Tl (0001) on fluorite-type BaF2 (111) / ML-r2SCAN+rVV10 with HSE06 band edges / ΦBn: 3.01 eV
1L-BiOCl supported on 1T-TaS2 / ML-r2SCAN+rVV10 / energy per unit area to separate the interface into unrelaxed slabs: 0.23 J/m2
Ti4VCo5 [P4/nmm] / ML-DFT-r2SCAN / ħω_p: 3.53 eV
cesium rhodium hydride Cs3Rh2H9 [P63/mmc, hexagonal] / ML-DFT-HSE06 / ε_inf: 3.14
rubidium barium iodide RbBaI3 [R-3, rhombohedral] / ML-DFT-r2SCAN / static εr: 5.84
double perovskite O6SbSr2Y / ML-DFT-r2SCAN / me*: 0.52 m₀
KTaxSb1−xO3 (x = 0.75)/NaSbO3 heterojunction (substrate: BiScO3(001)) / an ML model of a dielectric-dependent hybrid+SOC (remark: this method failed a lab check) / CBM of NaSbO3 relative to KTa0.75Sb0.25O3: -1.49 eV
GaAs1−xPx (x = 0.3125)/ZnxMg1−xS (x = 0.3125) heterojunction (substrate: Zn0.75Cd0.25Se(001)) / ML-HSE06+SOC (remark: this method failed a lab check) / VBM of GaAs0.6875P0.3125 relative to Zn0.3125Mg0.6875S: 2.05 eV
V-Ru-Ir compound V2Ru3Ir3 [Pm, monoclinic] / ML-DFT-r2SCAN / shear modulus: 180 GPa
calcium bismuth oxide CaBi2O4 [R3m, rhombohedral] / ML-DFT-r2SCAN (remark: without LO-TO splitting) / highest phonon wavenumber at q = 0 (without LO–TO splitting): 547 cm-1
Br4Cl3Mn3S [Cm, monoclinic] / ML-r2SCAN+U+rVV10 / effective mass of a hole (m*h): 2.91 m₀
Pm-3m LiTl(110) on P-3m1 ZrSe2(0001) / ML-r2SCAN+rVV10 with HSE06 band edges (remark: this method failed a lab check) / ΦBn: 0.14 eV